Surrogate-model predictions

Pd2B(110) (Pnnm) grown on LiPb(11-20) (R-3m) by estimated r2SCAN+rVV10 → ideal work of separation 1.84 J/m²
Ta(110) (Im-3m) grown on CuAl2(110) (I4/mcm) by estimated r2SCAN+rVV10 → ideal work of separation 4 J/m²
GaN(100) (F-43m) grown on Ba2PbO4(110) (I4/mmm) by estimated r2SCAN+rVV10 → ideal work of separation 2.7 J/m²
Ba2BiSbO6(11-20) (R-3) grown on InP(100) (F-43m) by estimated r2SCAN+rVV10 → ideal work of separation 0.72 J/m²